Rough figures, taken from calculations and perturbed at random

4H-SiC, extra H atom between lattice sites and Sc substituting for Si on neighbouring sites by approximate HSE06 => binding energy for all-neutral constituents 4.36 eV